AgRhS2 [P2/c, no. 13] by ML-r²SCAN -> energy of cohesion 3.96 eV per atom
NaV2 [P6/mmm, no. 191] by ML-r²SCAN -> energy of cohesion 3.14 eV per atom
CsAlAs2Se7 [P21] by ML-r²SCAN+rVV10 -> energy of cohesion 3.21 eV per atom
Ti3Pt4Bi4 [I-42m, no. 121] by ML-r²SCAN -> energy of cohesion 4.73 eV per atom
Cu4PtOs3 [Immm, no. 71] by ML-r²SCAN -> energy of cohesion 5.52 eV per atom
Ba2YTlInBi4 [P-31m, no. 162] by ML-r²SCAN+rVV10 -> energy of cohesion 3.37 eV per atom
Be(NH3)2F2 [P21/c] by ML-r²SCAN+rVV10 -> energy of cohesion 3.93 eV per atom
YK7O12 [Im-3, no. 204] by ML-r²SCAN -> energy of cohesion 3.45 eV per atom
K3BaCoTi4O12 [P3m1, no. 156] by ML-r²SCAN+rVV10 -> energy of cohesion 5.93 eV per atom
Y2RhIr4Ge3 [P-4m2, no. 115] by ML-r²SCAN -> energy of cohesion 6.17 eV per atom
Hf5Pd4Ge [R3m, no. 160] by ML-r²SCAN -> energy of cohesion 5.84 eV per atom
PtRh7 [Fm-3m, no. 225] by ML-r²SCAN -> energy of cohesion 5.50 eV per atom
GaNi5Pd [P4/mmm, no. 123] by ML-r²SCAN -> energy of cohesion 4.35 eV per atom
Ni3Ir2 [Immm, no. 71] by ML-r²SCAN -> energy of cohesion 5.60 eV per atom
MgAg4Ga3 [Pmm2, no. 25] by ML-r²SCAN -> energy of cohesion 2.71 eV per atom
SrInUBr6 [P-31c, no. 163] by ML-r²SCAN+rVV10 -> energy of cohesion 3.84 eV per atom
ZnIn2 [P4/mmm, no. 123] by ML-r²SCAN -> energy of cohesion 2.02 eV per atom
Sr2ZnCuBi [P4/mmm, no. 123] by ML-r²SCAN -> energy of cohesion 2.70 eV per atom
InNi4Sb [C2/m] by ML-r²SCAN -> energy of cohesion 4.02 eV per atom
Ba3Co4As4 [I-43m, no. 217] by ML-r²SCAN -> energy of cohesion 3.91 eV per atom
CaVWO6 [P4mm, no. 99] by ML-r²SCAN -> energy of cohesion 6.26 eV per atom
Si2H7N3O3 [Pna21, no. 33] by ML-r²SCAN+rVV10 -> energy of cohesion 4.43 eV per atom
ordered Hf0.25Zr0.75SnO3 [P1, no. 1] by ML-r²SCAN -> energy of cohesion 6.29 eV per atom
Y4SnC2Bi [P-6m2, no. 187] by ML-r²SCAN+rVV10 -> energy of cohesion 5.59 eV per atom